Estimated by a model fitted to DFT

surrogate HSE06 hybrid DFT run on diamond cubic Si, Cr-Sr pair (Cr_i–Sr_Si) finished: E_bind (> 0 is attractive) for Sr_Si^- + Cr_i^+ -> (Sr_Si-Cr_i)^0 = 1.29 eV
ML-estimated HSE06 hybrid DFT run on 2H-MoS2 in P63/mmc, Mn-Ti pair (Mn_i–Ti_Mo) finished: E_bind (> 0 is attractive) for Ti_Mo^2- + Mn_i^2+ -> (Ti_Mo-Mn_i)^0 = 2.06 eV